Estimates, from a fitted model

Sm$_{0.4}$Yb$_{0.6}$SbSe$_3$: ML-estimated bandgap = 0.9 eV
Li$_3$Ca$_{0.52}$Sr$_{0.48}$MnN$_3$ (R-3, no. 148): ML-estimated lattice constant = 6.084 angstroms
TaPbO$_2$: ML-estimated Debye temperature = 210 K
Na$_2$Mn$_2$Sb$_2$O: ML-estimated Debye temperature = 190 K
Ba$_3$Co$_2$O$_6$: ML-estimated bandgap = 1.6 eV
K$_8$CeO$_6$: ML-estimated elastic constant C12 = 25.4 GPa
Mn4ErB3O10: ML-estimated thermal conductivity = 1.53 W/(m K)
MgSi$_{0.95}$Ga$_{0.05}$N$_2$: ML-estimated static relative permittivity = 9.6